Task: estimate the ML-r2SCAN+rVV10 result for Ir(111) on Sr2TiO4(001) (K2NiF4 structure) (remark: this method failed a lab check).
Answer: ideal work of separation (W$_{sep}$) 1.04 J/m²

Task: estimate the ML-r2SCAN+rVV10 result for NaF (001) covered by Ni (111) (remark: this method failed a lab check).
Answer: ideal work of separation (W$_{sep}$) 0.42 J/m²

Q: What does ML-r2SCAN+rVV10 give for Ta-ended ε-TaN-structured TaN (0001) covered by Be (0001) (remark: this method failed a lab check)?
A: The ideal work of separation (W$_{sep}$) is 5.15 J/m².

Task: estimate the ML-r2SCAN+rVV10 result for ZrO2-ended BaZrO$_3$ (001) covered by Zn (0001) (remark: this method failed a lab check).
Answer: ideal work of separation (W$_{sep}$) 0.78 J/m²

Q: What does ML-r2SCAN+rVV10 give for Ca-ended CaZrO$_3$ (010) covered by Sb (0001) (remark: this method failed a lab check)?
A: The ideal work of separation (W$_{sep}$) is 0.37 J/m².

Q: What does ML-r2SCAN+rVV10 give for Ru(0001) on RhSi(001) (FeSi structure) (remark: this method failed a lab check)?
A: The ideal work of separation (W$_{sep}$) is 4.15 J/m².

Task: estimate the ML-r2SCAN+rVV10 result for Ca(111) on Al-ended LiAlO2(101) (γ-LiAlO2 structure) (remark: this method failed a lab check).
Answer: ideal work of separation (W$_{sep}$) 1.94 J/m²

Task: estimate the ML-r2SCAN+rVV10 result for NiAl(110) on Y2SiO5(−111) (X2 oxyorthosilicate structure) (remark: this method failed a lab check).
Answer: ideal work of separation (W$_{sep}$) 1.15 J/m²

Task: estimate the ML-r2SCAN+rVV10 result for VC (001) covered by Al$_3$Sc (111) (remark: this method failed a lab check).
Answer: ideal work of separation (W$_{sep}$) 2.09 J/m²

Q: What does ML-r2SCAN+rVV10 give for ScPO$_4$ (100) covered by Cu (001) (remark: this method failed a lab check)?
A: The ideal work of separation (W$_{sep}$) is 0.70 J/m².

Q: What does ML-r2SCAN+rVV10 give for MoN-ended MoN (11$\bar{2}$0) covered by TiAl (101) (remark: this method failed a lab check)?
A: The ideal work of separation (W$_{sep}$) is 4.06 J/m².

Q: What does ML-r2SCAN+rVV10 give for Mo(110) on Ca-ended CaSnO3(010) (orthorhombic perovskite structure) (remark: this method failed a lab check)?
A: The ideal work of separation (W$_{sep}$) is 1.35 J/m².